Crystal  Method  Minimum interfacial distance [Å]
Nb$_{2}$GaC (0001) (P6$_{3}$/mmc)/Nb$_{3}$Sn (111) (Pm$\bar{3}$n) interface  ML-r²SCAN+rVV10  2.72